Estimated by a model fitted to DFT

orthorhombic Ca<sub>2</sub>Ge (011) on cubic BeSe (110) / estimated r2SCAN+rVV10 / W<sub>sep</sub> 0.84 J m-2
Pt<sub>3</sub>Sn (111) on a FeB-structured TiSi (001) substrate / estimated r2SCAN+rVV10 (remark: this method has passed no lab check, and failed one on pairs that react) / W<sub>sep</sub> 3.54 J m-2
R-3c AlF3(01-12) on R-3 CaMgC2O6(10-14) / estimated r2SCAN+rVV10 / W<sub>sep</sub> 0.81 J m-2
R-3m KLuS2(10-11) on P-3m1 CaMg2N2(0001) / estimated r2SCAN+rVV10 / W<sub>sep</sub> 0.38 J m-2